Machine-learning estimates, not calculations

## cubic Al(111)/orthorhombic GdScO3(110) interface
ML-estimated r2SCAN+rVV10 results
remark: this method failed a lab check: work of separation
W_sep: 1.4 J m-2

## tetragonal TaTe4(100)/tetragonal AcOCl(001) interface
ML-estimated r2SCAN+rVV10 results
remark: this method failed a lab check: work of separation
W_sep: 0.3 J m-2

## orthorhombic GeSe(001)/cubic PbTe(110) interface
ML-estimated r2SCAN+rVV10 results
W_sep: 0.4 J m-2

## tetragonal Ti5Te4(110)/tetragonal TaRu(101) interface
ML-estimated r2SCAN+rVV10 results
W_sep: 2 J m-2

## cubic K2PdCl6(110)/orthorhombic Bi2S3(100) interface
ML-estimated r2SCAN+rVV10 results
W_sep: 0.2 J m-2

## trigonal Co2AlSi2(0001)/cubic AlAs(110) interface
ML-estimated r2SCAN+rVV10 results
remark: this method failed a lab check: work of separation
W_sep: 1.3 J m-2

## orthorhombic NiGe(011)/orthorhombic Rb2Se3(110) interface
ML-estimated r2SCAN+rVV10 results
remark: this method failed a lab check: work of separation
W_sep: 0.6 J m-2

## RuAl(110) on MgF2(101) (rutile structure)
ML-estimated r2SCAN+rVV10 results
remark: this method failed a lab check: a work of adhesion's change between two substrates
W_sep: 0.6 J m-2

## cubic Au(111)/tetragonal Ni3P(101) interface
ML-estimated r2SCAN+rVV10 results
W_sep: 2.4 J m-2

## monoclinic TaAs2(10-1)/W(100) (Im-3m) interface
ML-estimated r2SCAN+rVV10 results
W_sep: 3.6 J m-2

## Pm-3n Nb3Au(110) on R-3c LaAlO3(10-14)
ML-estimated r2SCAN+rVV10 results
remark: this method failed a lab check: work of separation
W_sep: 2.1 J m-2

## hexagonal MgB2(10-10)/cubic Pd(111) interface
ML-estimated r2SCAN+rVV10 results
W_sep: 4.3 J m-2

## cubic Bi2Ru2O7(111)/hexagonal Pr(0001) interface
ML-estimated r2SCAN+rVV10 results
W_sep: 4.6 J m-2

## Fm-3m Ag(110) on R-3 Y6WO12(10-11)
ML-estimated r2SCAN+rVV10 results
remark: this method failed a lab check: work of separation
W_sep: 1.2 J m-2

## P6/mmm HfB2(10-11) on P63/mcm Nb5N6(0001)
ML-estimated r2SCAN+rVV10 results
W_sep: 2.7 J m-2

## In(101) deposited on Ti2N(110)
ML-estimated r2SCAN+rVV10 results
remark: this method has passed no lab check, and failed one on pairs that react
W_sep: 2.7 J m-2

## hexagonal Nb3Se4(10-10)/cubic CaO(100) interface
ML-estimated r2SCAN+rVV10 results
remark: this method failed a lab check: work of separation
W_sep: 1.2 J m-2

## cubic Cu(100)/orthorhombic GaO2H(100) interface
ML-estimated r2SCAN+rVV10 results
remark: this method failed a lab check: work of separation
W_sep: 0.7 J m-2

## hexagonal Nb3Te4(10-10)/cubic C(100) interface
ML-estimated r2SCAN+rVV10 results
remark: this method failed a lab check: work of separation
W_sep: 1.8 J m-2

## cubic NbN(100)/cubic RbI(100) interface
ML-estimated r2SCAN+rVV10 results
remark: this method failed a lab check: work of separation
W_sep: 0.4 J m-2

## Pca21 PtGeSe(100) on F-43m InP(100)
ML-estimated r2SCAN+rVV10 results
W_sep: 1.8 J m-2

## P-3m1 Sc2C(0001) on Fm-3m YP(100)
ML-estimated r2SCAN+rVV10 results
W_sep: 1.9 J m-2

## R-3m RbTbSe2(11-20) on R3m Sb2TeSe2(0001)
ML-estimated r2SCAN+rVV10 results
W_sep: 0.3 J m-2

## tetragonal ThOTe(001)/tetragonal ZnSnAs2(100) interface
ML-estimated r2SCAN+rVV10 results
W_sep: 0.4 J m-2

## orthorhombic Ag3Sn(100)/hexagonal Zr3Al3C5(0001) interface
ML-estimated r2SCAN+rVV10 results
W_sep: 2.1 J m-2

## W(100) (Im-3m)/tetragonal Pd4S(001) interface
ML-estimated r2SCAN+rVV10 results
W_sep: 5.5 J m-2

## tetragonal NaMgAs(001)/rhombohedral NaLuS2(10-14) interface
ML-estimated r2SCAN+rVV10 results
W_sep: 0.4 J m-2

## Rh(111) on RuSi(110) (caesium chloride structure)
ML-estimated r2SCAN+rVV10 results
remark: this method has passed no lab check, and failed one on pairs that react
W_sep: 4.6 J m-2

## rhombohedral AlF3(10-14)/cubic Ge(110) interface
ML-estimated r2SCAN+rVV10 results
W_sep: 0.5 J m-2

## P6/mmm VB2(10-12) on C2/m HgCdO2(010)
ML-estimated r2SCAN+rVV10 results
remark: this method failed a lab check: work of separation
W_sep: 3.2 J m-2

## C2/m Nb6C5(110) on Fm-3m Rh(100)
ML-estimated r2SCAN+rVV10 results
W_sep: 4.4 J m-2

## orthorhombic ZrPtGe(101)/rhombohedral RbDyO2(10-14) interface
ML-estimated r2SCAN+rVV10 results
remark: this method failed a lab check: work of separation
W_sep: 1.4 J m-2